Predictions of a model fitted to DFT for real and hypothetical materials.

At the ML-r2SCAN level, the (100) surface of Ra4O3 in Pm-3m shows a surface formation energy of 0.23 J/m2.

According to ML-HSE06, cubic Ba2CoRuO6 in I213 has a predicted energy band gap of 2.31 eV.